# Estimates from a network trained on simulations

CoB in P213 was studied in ML-r²SCAN, quasi-harmonic to first order, where its average linear CTE at 300 K (r2SCAN) equals 7.4 ×10⁻⁶ K⁻¹.
Sc2HfIr4Al in I4/mmm was studied in ML-r²SCAN, quasi-harmonic to first order, where its average linear CTE at 300 K (r2SCAN) equals 7.6 ×10⁻⁶ K⁻¹.
Within ML-r²SCAN+rVV10, quasi-harmonic to first order, Ga2CdSiAs4 in P212121 is found to have an average linear CTE at 300 K (r2SCAN) of 6.2 ×10⁻⁶ K⁻¹.
V2AlN in P63/mmc was studied in ML-r2SCAN meta-GGA, where its direction-averaged coefficient of linear thermal expansion (CLTE) at 300 K equals 7.7 ×10⁻⁶ K⁻¹.